Ba2SnO4 (space group Ama2), (110) surface / an ML model of the study of adsorption in HSE06+D4 (starting from r2SCAN+rVV10's structures) / ΔE_ads of H (HSE06-D4): -0.2 eV
Ge26Te66S8 glass (at.%) / ML-DFT (r2SCAN) (remark: a learned potential made the glass) / ε(0): 25
Al2SnSe4 (aluminum tin selenide) (space group Cccm), (010) facet, from the bulk band edges / ML-hybrid DFT (HSE06) / ionization potential: 5.5 eV
LiLaInNbN4 (space group P2_1/c) / ML-r2SCAN+rVV10 / hole effective mass m_p*: 2.1 m_0
Th5Pb2As (thorium lead arsenide) (space group Pbam), (201) facet / ML-r2SCAN+rVV10 / surface energy σ: 1.2 J m⁻²
Ag2MnGaS4 (silver manganese gallium sulfide) (space group I-4) / ML-DFT (r2SCAN) (remark: without LO-TO splitting) / highest phonon wavenumber at q = 0 (without LO–TO splitting): 342 1/cm
Cs6LaNd3Y2O12 (space group C2/m) / ML-DFT (r2SCAN) / shear modulus μ: 39 GPa
Ca-Ag-Ga compound Ca4Ag3Ga (space group Pmm2) / ML-DFT (r2SCAN) (remark: without LO-TO splitting) / highest phonon wavenumber at q = 0 (without LO–TO splitting): 195 1/cm
CaHfO3/LaAl0.5Sc0.5O3 on AgTa0.25Nb0.75O3(001) / an ML model of a dielectric-dependent hybrid+SOC (remark: this method failed a lab check) / valence band lineup (CaHfO3 measured from LaAl0.5Sc0.5O3): -0.4 eV
InAs/Hg0.125Cd0.875S on InAs(001) / ML-HSE06+SOC (remark: this method failed a lab check) / valence band lineup (InAs measured from Hg0.125Cd0.875S): 1.0 eV
YPd2Se2S2O16 (space group C2/m) / ML-r2SCAN and HSE06 / static k value: 9
Ca3Ta2O8 (calcium tantalum oxide) (space group C2/c), (001) facet, from the bulk band edges / ML-DFT (r2SCAN) / ionization potential: 6.7 eV
Ag2SiTe3 (space group P-4c2) / ML-DFT (r2SCAN) (remark: without LO-TO splitting) / highest phonon wavenumber at q = 0 (without LO–TO splitting): 365 1/cm
cubic BP(100)/hexagonal WSe2(0001) heterojunction, fit 2 / ML-r2SCAN+rVV10 with HSE06 band edges / valence band lineup (BP measured from WSe2): -0.5 eV
La0.5Y0.5LuO3/BaTiO3 on PrScO3(001) / an ML model of a dielectric-dependent hybrid+SOC (remark: this method failed a lab check) / conduction band lineup (BaTiO3 measured from La0.5Y0.5LuO3): -3.5 eV
Sm-Rh-In compound SmRhIn5 (space group P4/mmm), (001) facet / ML-DFT (r2SCAN) / E_vac − E_F: 3.9 eV
orthorhombic Cs2Se3(010)/tetragonal CuInSe2(101) heterojunction / ML-r2SCAN+rVV10 with HSE06 band edges / valence band lineup (Cs2Se3 measured from CuInSe2): -0.1 eV
Ti in Cu at 450 K / ML-DFT (r2SCAN) / grain boundary segregation free energy: -0.5 eV
Ge39As21S40 glass (at.%) / an ML model of a learned potential / density: 3.8 g cm⁻³
Li2TlGaS4 (lithium thallium gallium sulfide) (space group P2_1/c) / ML-DFT (r2SCAN) / hole effective mass m_p*: 1.5 m_0
monoclinic Ga2O3(100)/orthorhombic CsO(011) heterojunction / ML-r2SCAN+rVV10 with HSE06 band edges / valence band lineup (Ga2O3 measured from CsO): -3.4 eV
K7Ba7Sr4O15 (space group C2/m) / ML-GW (G₀W₀@HSE06) / estimated electronic band gap: 1.2 eV
Ag4Sb2S7 (space group C2/c), sulfur interstitial / ML-r2SCAN with HSE06 band edges (remark: further charges may be stable) / (0/+1) CTL above the VBM: 0.5 eV
Rb3AlO3 (rubidium aluminum oxide) (space group P6_3/m), (0001) facet / ML-DFT (r2SCAN) / ionization potential: 3.3 eV